Estimates, from a fitted model

# ML-estimated band gap [eV]; ML-estimated compression modulus [gigapascals]; ML-estimated total thermal conductivity [W/m·K]; ML-estimated enthalpy of formation ΔH_f [eV/atom]
AlSbTeSe3 | 1.33 22.1 0.79 -0.52
Ga0.25Fe0.75VO4 | 1.88 105 3.6 -2.1
K2Mg3(GeS4)2 | 3.38 29.6 1.6 -1.2
AlH6As3O12 | 5.26 36.2 2.4 -1.5
Cs3BaGd2PS8 | 3.23 26.8 0.62 -1.8
RbLiTa2Se6 | 0.83 27.2 0.67 -1.0
Ga2Si0.25Ge0.75PbSe6 | 2.02 34.1 0.62 -0.59
GaAg0.98Cu0.02P2Se6 [Pbca, #61] | 1.81 31.7 1.3 -0.31